Example 2.3. cerium monocarbide has an ML-estimated melting temperature T_m of 2125 kelvin.